Summary
Cu3CdC (space group Pm-3m)
ML-estimated a-axis lattice constant: 4.919 Å
Summary
Ag4Na2BS4Cl (space group P4/nmm)
ML-estimated a-axis lattice constant: 8.32 Å